Approximate values from a learned model for real and hypothetical materials (not first-principles results):

| compound | space group | case | functional | remark | result |
|---|---|---|---|---|---|
| AlBSe₃ | No. 36 | - | ML-r²SCAN+rVV10 | - | A^U 7.2 |
| Tb₃AsP₂ | No. 62 | - | ML-r²SCAN | - | absorption cross section per unit volume of a small sphere in water from 400 to 700 nm 11.5 μm²/μm³ |
| Sr3FeAg2 | P2/m | - | ML-r²SCAN | - | imaginary part of the interband dielectric function at 5 eV 2.48 |
| TlHf₃Te₂ | No. 123 | - | ML-r²SCAN+rVV10 | - | DOS at the Fermi level 0.555 per eV per atom |
| PbMnNb₂O₈ | No. 65 | - | ML-r²SCAN | - | energy offset of the next same-spin conduction band 0.81 eV |
| Ag5Ta3 | Fmm2 | - | ML-r²SCAN | - | imaginary part of the interband dielectric function at 1.25 eV 35.6 |
| C₂₈H₂₆P₂Al₂ | No. 2 | - | ML-r²SCAN+rVV10 shifted to the HSE06 gap | - | theoretical maximum power conversion efficiency of a 0.5 μm thick solar cell from direct absorption 0.2 % |
| 25.8Sc₂O₃·45.3SnO₂·28.9ZrO₂ glass | - | - | ML-r²SCAN with HSE06's shift | a learned potential made the glass; this method failed a lab check | refractive index at 633 nm 2.092 |
| Al₄Zn₃Co₂Ag₃ | No. 166 | - | ML-r²SCAN | - | imaginary part of the interband dielectric function at 0.5 eV 48 |
| DyPt₂Zn₂ | No. 139 | - | ML-r²SCAN | - | luminous transmittance T_lum for a 10 nm thin film 34.0 % |
| BaSn₁₃ | No. 226 | - | ML-r²SCAN | - | Debye temp. 191 K |
| Ba₃AuGa | No. 12 | - | ML-r²SCAN | - | bulk resistivity times mean free path along the axis where the product is largest 63 ×10⁻¹⁶ Ω m² |
| HfTeSe | No. 7 | calculated at 300 K | ML-r²SCAN+rVV10 | - | frequency at which the normalised accumulated lattice thermal conductivity reaches 90% 85 cm-1 |
| Li8PuS6 | R-3 | - | ML-r²SCAN | - | κ_L,min 0.90 W m⁻¹ K⁻¹ |
| B6H5NO4S | P21/c | - | ML-r²SCAN+rVV10 shifted to the HSE06 gap | - | n_∞ 1.72 |
| SrCoCuGaO₅ | No. 8 | - | ML-r²SCAN | - | energetic preference for ferromagnetism over the lowest-lying alternative ordering -101 meV per magnetic atom |
| ZnNiP₃C₄N | No. 11 | - | ML-r²SCAN shifted to the HSE06 gap | - | absorption coefficient at 589 nm from direct transitions 0.1 per μm |
| P42/mnm CrO2(100) on P63/mmc Zr(0001) | - | - | ML-r²SCAN+rVV10 | - | contact potential difference Φ(CrO₂) − Φ(Zr) 2.00 eV |
| Cu₂NiIn | No. 225 | (100) slab | ML-r²SCAN | - | half the trace of the surface stress tensor (tensile positive) 1.57 N/m |
| K₂RbYCl₆ | No. 14 | - | ML-r²SCAN+SOC | - | conduction-band spin splitting Δ_c 0.0 meV |
| barium orthogermanate (Ba₂GeO₄) | No. 14 | point defect Pt(O), in the growth environment that most promotes this defect | ML-r²SCAN with HSE06 band edges | further charges may be stable | formation energy in the -1 charge state with the Fermi level at the valence band maximum 6.36 eV |
| C₂₂H₂₈CoBr₂O₁₀ | No. 5 | - | ML-r²SCAN+rVV10 shifted to the HSE06 gap | - | birefringence in the long-wavelength limit 0.129 |
| Ni₅AlAs₂ | No. 71 | - | ML-r²SCAN | - | Debye temp. 417 K |
| Ca7Al5Ag5Rh | P-1 | - | ML-r²SCAN | - | smallest principal plasma frequency 2.35 eV |